{"compound": "junction between HgMgSe (62.5% Hg) and InAlSb (12.5% In), strained to InAs (001)", "method": "ML-HSE06 + spin-orbit coupling", "remark": "this method failed a lab check", "electron barrier from the first layer into the second [eV]": 1.41}
{"compound": "In0.0625Ga0.9375As/AlAs0.5625P0.4375 on AlAs(001)", "method": "ML-HSE06 + spin-orbit coupling", "remark": "this method failed a lab check", "electron barrier from the first layer into the second [eV]": 0.00}